1. Na2Ba2(O2)3 in Pcca: ML-TASK predicted E_gap 3.42 eV
2. Fe4CuAg3Se4S4 in R3m: ML-HSE06 ion-clamped dielectric constant 9.3
3. sodium uranium hafnium nitride (Na₂UHfN₄) in Pc, for T = 300 K: ML-r2SCAN isotopically pure lattice thermal conductivity 7.4 W/(m·K)
4. palladium platinum telluride (PdPtTe₂) in Pmmm: ML-HSE06 predicted E_gap 0.00 eV
5. francium gallium hydride (FrGaH₄) in I4₁/amd: ML-r2SCAN formation energy -0.20 eV per atom
6. C₆H₁₇Cl₃SnO₂P₂ in C2: ML-r2SCAN+rVV10 electron effective mass 2.23 m0
7. C₂H₁₂F₅N₆La in C2/m: ML-r2SCAN+rVV10 electron effective mass 6.8 m0
8. bismuth titanium vanadium oxide (Bi₇TiV₈O₃₂) in P1: ML-r2SCAN formation energy -2.19 eV per atom